Ge10H10O2 in P-1 by ML-r2SCAN+rVV10 shifted to the HSE06 gap -> Δn at 589 nm 0.60
HMnAs2O7 in P1 by ML-r2SCAN+U shifted to the HSE06 gap -> Δn at 589 nm 0.134
Y2NdMoF6 in C2/m by ML-r2SCAN+U shifted to the HSE06 gap -> Δn at 589 nm 0.63
Si3As4H24C21Cl4 in P2_1/c by ML-r2SCAN+rVV10 shifted to the HSE06 gap -> Δn at 589 nm 0.101
Lu6MgZn3Bi2O16 in P2 by ML-r2SCAN shifted to the HSE06 gap -> Δn at 589 nm 0.052
KTbO2 in R-3m by ML-r2SCAN+rVV10 shifted to the HSE06 gap -> Δn at 589 nm 0.089
Ba3ZnTiTeO9 in P6_3mc by ML-r2SCAN shifted to the HSE06 gap -> Δn at 589 nm 0.0246
K3Pb2NpS6 in C2/m by ML-r2SCAN+rVV10 shifted to the HSE06 gap -> Δn at 589 nm 0.56
CsRbCd2Sb2 in P-3m1 by ML-r2SCAN+rVV10 shifted to the HSE06 gap -> Δn at 589 nm 0.94
SrScBP2O8(OH)2 in C2/c by ML-r2SCAN+U shifted to the HSE06 gap -> Δn at 589 nm 0.0249
Mg2TeF8 in P-1 by ML-r2SCAN+U+rVV10 shifted to the HSE06 gap -> Δn at 589 nm 0.042
Si12H12Br2CdN2O2 in P-1 by ML-r2SCAN+rVV10 shifted to the HSE06 gap -> Δn at 589 nm 0.206
PON in I212121 by ML-r2SCAN shifted to the HSE06 gap -> Δn at 589 nm 0.102
CrTi3Sb2(MnO4)6 in P1 by ML-r2SCAN+U shifted to the HSE06 gap -> Δn at 589 nm 0.29
TiVO4 in Cmmm by ML-r2SCAN+U shifted to the HSE06 gap -> Δn at 589 nm 0.243
K4GaRh3S8 in R-3m by ML-r2SCAN shifted to the HSE06 gap -> Δn at 589 nm 0.60